Predictions of a model fitted to DFT for real and hypothetical materials (not simulated directly):

ML-r2SCAN meta-GGA predicts that a (011)-oriented surface of barium sodium vanadium sulfide BaNa₂VS₄ in Ama2 has an ionization energy of 3.28 eV.
ML-r2SCAN meta-GGA predicts that cubic Laves phase ZrIr₂(311) surface has a work function of 4.36 eV.